{"compound": "GaSb0.625As0.375/Ga0.3125In0.6875As interface (substrate: InP(001))", "method": "ML-HSE06 with spin–orbit coupling", "remark": "this method failed a lab check", "band offset CBM(In0.6875Ga0.3125As) − CBM(GaAs0.375Sb0.625) [eV]": -0.63}
{"compound": "La3Sc6Co3Cu2Ni", "space_group": "Fmmm", "method": "ML-r2SCAN", "enthalpy of formation [eV per atom]": -0.15}
{"compound": "amorphous La17.7Zr12.9Y4.1Si2.2O63", "method": "ML-r2SCAN+rVV10", "remark": "a learned potential made the glass", "modulus of elasticity [GPa]": 99}
{"compound": "In2ClBr", "space_group": "Amm2", "method": "ML-HSE06 with spin-orbit coupling", "estimated bandgap energy [eV]": 1.19}
{"compound": "Sb6O13", "space_group": "Cm", "system": "Ga on O's site, in the growth that favours it most", "method": "ML-r2SCAN with HSE06 band edges", "remark": "further charges may be stable", "midgap formation energy [eV]": 4.01}
{"compound": "MnSnSe4", "space_group": "C2/m", "method": "ML-r2SCAN+rVV10", "estimated bandgap energy [eV]": 0.00}
{"compound": "amorphous Hf25.9Si3.6Ta3.3O67.2", "method": "ML-r2SCAN", "remark": "a learned potential made the glass", "static dielectric constant": 16.9}
{"compound": "YPt2Ga", "space_group": "Pnma, No. 62", "system": "Ga–Pt antisite pair, charge: 0", "method": "ML-r2SCAN", "defect formation energy E_form of a closely spaced antisite pair [eV]": 1.37}
{"compound": "Cu4PtNb2", "space_group": "P63/mmc", "method": "ML-r2SCAN", "enthalpy of formation [eV per atom]": -0.16}
{"compound": "amorphous Co69P28Al3", "method": "ML-r2SCAN", "remark": "a learned potential made the glass", "energy of formation ΔEf [eV per atom]": -0.22}
{"compound": "MnZn2Se3", "space_group": "Cc, No. 9", "method": "ML-r2SCAN+rVV10", "remark": "without LO-TO splitting", "highest phonon wavenumber at q = 0 (without LO–TO splitting) [1/cm]": 236}
{"compound": "BaLa2PtO5", "space_group": "P4/mbm, No. 127", "system": "Mg on the La site (MgLa)", "method": "ML-r2SCAN with HSE06 band edges", "remark": "further charges may be stable", "acceptor ionization energy (0/1−) [eV]": 0.53}
{"compound": "amorphous GeAsSeS (atomic ratio Ge:As:Se:S = 49:13:23:15)", "method": "ML-r2SCAN+D3", "remark": "a learned potential made the glass", "per-atom formation energy [eV per atom]": -0.05}
{"compound": "amorphous Al2O3/crystalline Ta3Ag interface", "method": "ML-r2SCAN", "remark": "a learned potential made the glass", "unrelaxed work of separation [J m-2]": 2.83}
{"compound": "Sr3ScV2O9", "space_group": "P-3m1", "method": "ML-r2SCAN+U", "shear modulus [GPa]": 106}
{"compound": "Mn2C2In", "space_group": "Cmcm", "method": "ML-r2SCAN", "shear modulus [GPa]": 69}
{"compound": "CuZn(110)/monolayer PdS2 junction", "method": "ML-r2SCAN+rVV10 with HSE06 band edges", "remark": "this method failed a lab check", "n-type Schottky barrier [eV]": 0.60}
{"compound": "hexagonal MoTe2(0001) with a Nb2Se9(010) overlayer", "method": "ML-r2SCAN+rVV10", "remark": "this method failed a lab check", "work of interfacial separation [J m-2]": 0.24}
{"compound": "β-AlGaO3/β-In0.25Al0.75GaO3 interface (substrate: β-Al0.5Ga1.5O3(−201))", "method": "an ML model of a dielectric-dependent hybrid with spin–orbit coupling", "remark": "this method failed a lab check", "band offset CBM(β-Al0.75In0.25GaO3) − CBM(β-AlGaO3) [eV]": -0.35}
{"compound": "C14H14O4", "space_group": "P21", "system": "carriers: holes", "method": "ML-HSE06 with spin-orbit coupling where it matters, averaged at 300 K, over all directions", "⟨mh*⟩ (HSE06) [m0]": 6.7}
{"compound": "SnI2Cl", "space_group": "C2/m, No. 12", "system": "(11-2) face", "method": "ML-r2SCAN+rVV10", "specific surface energy [J m-2]": 0.13}
{"compound": "Gd3Y3V2Ge6Sb2O31", "space_group": "P21/c, No. 14", "method": "ML-r2SCAN", "valence-band hole effective mass [m0]": 9.1}
{"compound": "Y3Fe4GaO12", "space_group": "I-42d", "method": "ML-HSE06", "optical dielectric constant": 4.69}
{"compound": "Al0.375Ga0.625As0.6875P0.3125/Ge on GaAs(001)", "method": "ML-HSE06 with spin–orbit coupling", "remark": "this method failed a lab check", "band offset CBM(Ge) − CBM(Al0.375Ga0.625As0.6875P0.3125) [eV]": -0.21}